Rough figures, taken from calculations and perturbed at random.

The binding energy (positive if they attract) (Fermi level at mid-gap) for a substitutional sulfur dopant neighboring a substitutional silicon dopant in C (Fd-3m), according to approximate DFT-HSE06, is about -0.84 eV.
As for aluminum at the silicon position neighboring an oxygen vacancy in hafnon (HfSiO4), the binding energy (positive if they attract) (Fermi level at the valence band's top) with approximate DFT-HSE06 comes out at about 1.19 eV.
The binding energy (positive if they attract) (Ba_Hf(-2) + Nb_Hf(+1) → Ba_Hf–Nb_Hf(-1)) for barium at the hafnium position neighboring niobium at the hafnium position in baddeleyite-type HfO2, according to approximate DFT-HSE06, is about 0.63 eV.
Based on approximate DFT-r2SCAN, the binding energy (positive if they attract) (H_i(-1) + H_i(+1) → H_i–H_i(0)) for a hydrogen interstitial neighboring a hydrogen interstitial in baddeleyite (ZrO2) is estimated at 0.8 eV.
The binding energy (positive if they attract) (N_O(+2) + Y_Zr(-1) → N_O–Y_Zr(+1)) for nitrogen at the oxygen position neighboring yttrium at the zirconium position in ordered Hf0.5Zr0.5O2 (Pc, an ordered alloy), according to approximate PBE0, is about -0.12 eV.
Estimated binding energy (positive if they attract) (C_N(-1) + Zn_Ga(-1) → C_N–Zn_Ga(-2)) for carbon at the nitrogen position neighboring zinc at the gallium position in GaN (approximate DFT-HSE06): about -0.58 eV.
Approximate DFT-HSE06 predicts the binding energy (positive if they attract) (Fermi level at the conduction band's bottom) for chlorine at the oxygen position neighboring gallium at the zirconium position in baddeleyite (ZrO2) to be 1.2 eV.
Approximate DFT-r2SCAN predicts the binding energy (positive if they attract) (B_Si(-1) + C_i(+1) → B_Si–C_i(0)) for boron at the silicon position neighboring a carbon self-interstitial in 4H-SiC to be about 3.21 eV.
Property: binding energy (positive if they attract) (Ta_Zr(0) + Y_Zr(-1) → Ta_Zr–Y_Zr(-1)); system: Ta on Zr's site next to Y on Zr's site in monoclinic ZrO2 (P21/c); approximate DFT-r2SCAN value: -0.02 eV.
Within approximate DFT-r2SCAN, the binding energy (positive if they attract) (Mg_Ga(-1) + H_i(-1) → Mg_Ga–H_i(-2)) for magnesium at the gallium position neighboring a hydrogen interstitial in GaAs comes to -0.4 eV.
Note that the approximate DFT-HSE06 binding energy (positive if they attract) (Fermi level at the valence band's top) for a gallium vacancy neighboring a hydrogen interstitial in GaP (remark: v_Ga can rearrange into a lower defect) is 1.9 eV.
